Provenance: each value below was estimated by a machine-learned model emulating the named method, and none was calculated or measured. Some random noise has been added.

For RuAl(110)/ζ-Fe2N-type Mo2C(111) with O at a dose of 1.1e15 cm^-2 between film and substrate (remark: not checked against measurements), the impurity-modified work of separation expected from surrogate r2SCAN is about 1.68 J/m2.
If you need the binding energy (cost of moving the two defects far apart, all species neutral) for the nearest-neighbour pair of Be at a site normally held by Si and an extra Cr atom between lattice sites in Si2N2O, surrogate HSE06 gives 6.0 eV.
Modelling the Cu(001)/4H-type SiC(11-20) junction incorporating 9.3 B atoms per square nanometre (remark: not checked against measurements) with surrogate r2SCAN, one finds that the work of separation after relaxation is about 2.5 J/m².
Result for a complex of a single C interstitial and Zn occupying one Si site at nearest-neighbour separation in SiGe, ordered as zinc blende (the real alloy is random) (remark: all defects neutral), surrogate HSE06 level, binding energy: 1.3 eV.
With surrogate HSE06, the pair binding energy for an extra O atom on the monolayer next to a single Cu adatom in monolayer MoS2 (remark: all defects neutral) is 1.4 eV.
As for a single Mo interstitial at an interface site in the Eu/Si(001) stack (remark: an idealized interface), the segregation energy (negative when the best interface site is more stable than a site inside the semiconductor) with surrogate r2SCAN comes out at -5.50 eV.
The surrogate r2SCAN data give the work of separation (relaxed separated slabs minus the joined interface, per unit area, with the impurity on its preferred side) for Mg(0001)/V-ended A15-type V3Si(001) with Al at a coverage of 0.67 ML between film and substrate (remark: not checked against measurements) as about 1.66 J/m2.
The surrogate r2SCAN+rVV10 number for the work of adhesion (energy per area to part the interface into relaxed surfaces, leaving the impurity where the energy is lower) of Pt(111)/Al2SiO5(001) (andalusite structure) with O at a dose of 2.5e14 cm^-2 between film and substrate (remark: this method failed a lab check: a work of adhesion's change between two substrates) is 0.94 J/m2.
System: the Ta_i defect paired with the N_i defect at nearest-neighbour distance in germanium; functional: surrogate HSE06; binding energy (energy released when two neutral defects form a neutral pair): about 2.5 eV.
